Machine-learning estimates, not calculations

At the ML-DFT-HSE06 level, a N$_\text{i}$-Mg$_\text{Si}$ pair in low quartz (silicon dioxide) shows an E$_{bind}$ for (Mg$_\text{Si}$–N$_\text{i}$)$^{•}$ from Mg$_\text{Si}^{×}$ + N$_\text{i}^{•}$ (positive means attraction) of 3.31 eV.